Values estimated by a neural network for known or invented materials (not simulated directly).

ML-r²SCAN gives Sc4AuGeC2 in P-6m2 a resistivity × MFP along the best axis of 16 ×10⁻¹⁶ Ω m².

ML-r2SCAN + spin-orbit coupling predicts that C$_{4}$H$_{2}$At$_{2}$O$_{4}$ in P2$_{1}$/c has a SOC-induced conduction-band spin splitting of 0 meV.

ML-r²SCAN gives Sc$_{4}$PtZn$_{3}$ in Pmm2 a DOS at the Fermi level of 0.68 per eV per atom.

ML-r²SCAN predicts that Sn$_{3}$Ta$_{7}$O$_{20}$ in Cc has an equivalent Debye temperature for the first phonon frequency moment of 654 K.

ML-r²SCAN predicts that Co$_{4}$Ge$_{4}$Pd in I4/mmm has a saturation magnetization of 0.00 T.

ML-r²SCAN predicts that CaNiGa$_{4}$ in Cmcm has a highest plasma frequency ω$_{p}$ in any direction of 6.4 eV.

ML-r2SCAN+rVV10 predicts that CuPd(110) on PbF2(110) (fluorite structure) (remark: this method failed a lab check) has an equilibrium wetting angle θ$_{eq}$ of 130 degrees.

ML-r²SCAN gives La4O4Se3 in Amm2 a maximum piezoelectric strain constant in shear of 113 pC/N.

ML-r2SCAN+rVV10 predicts that Cd$_{2}$SbTe$_{4}$ in Cmmm has a resistivity × MFP along the best axis of 24 ×10⁻¹⁶ Ω m².

ML-r2SCAN+rVV10 gives Mo$_{2}$GaC (0001) grown on FeP$_{2}$ (101) a shortest interatomic distance across the interface of 2.4 Å.

ML-r2SCAN+rVV10 predicts that Pnma LaRhO3(110) on P63mc ZnO(10-10) has an interfacial dipole of -1.2 eV.

ML-r2SCAN+rVV10 shifted to the HSE06 gap predicts that MgGa3As2Te2 in P-4m2 has a refractive index n (λ = 589 nm) of 3.4.

ML-r²SCAN predicts that CuSbNbO6 in R3m has a m$_{e}$* (DOS) of 6 m_0.

ML-r²SCAN gives La$_{3}$Zn$_{4}$Sn$_{4}$ in Immm an ε$_{2}$^inter(1.5 eV) of 24.

ML-r²SCAN predicts that NbV$_{2}$Ni$_{3}$Sb$_{3}$ in F222 has an absorption cross section per particle volume (C$_{abs}$/V) for a small sphere immersed in water, 400 to 700 nm of 10 μm²/μm³.

ML-r2SCAN+U shifted to the HSE06 gap predicts that SrPuF$_{6}$ in P$\bar{1}$ has a lowest photon energy with direct absorption coefficient α$_{dir}$ ≥ 10 μm⁻¹ of 7.0 eV.